Machine-learning estimates, not calculations

compound, functional, remark, work of separation [J/m²]
cubic TiRu(100) on top of rhombohedral CrCl3(0001), ML-predicted r²SCAN+rVV10, this method failed a lab check: work of separation, 1.13
cubic ScPd3(100) on top of orthorhombic Ti6Ge5(010), ML-predicted r²SCAN+rVV10, -, 3.29